# Output of a DFT surrogate for possibly hypothetical materials

ML-HSE run on cubic KNiH3 [Pm-3m] finished: electronic dielectric constant = 5.43
ML-HSE run on monoclinic RbCeRhS3 [P21/m] finished: estimated energy gap = 0.00 eV
ML-r²SCAN+rVV10 with HSE06 band edges run on tetragonal NiF2 (110)/rhombohedral GeTe (11-20) finished: valence band step from the substrate to the film = -3.68 eV
ML-r²SCAN+rVV10 with HSE06 band edges run on Pd (001)/spinel-structured ZnAl2O4 (001) stack finished: φ_Bn = 3.05 eV
ML-r²SCAN run on HfRh3 on an AlP (110) substrate finished: energy per unit interface area = 0.22 J/m2
ML-r²SCAN+rVV10 with HSE06 band edges run on hexagonal CdTe [P63mc], lithium replacing cadmium (remark: further charges may be stable) finished: (0/1−) CTL above the VBM = 0.07 eV
ML-HSE run on (100) orthorhombic SrHfO3 surface [Pnma], from the bulk band edges finished: ionization potential = 7.39 eV
ML-r²SCAN run on YRh5 on a H-terminated diamond (110) substrate finished: energy per unit interface area = 0.29 J/m2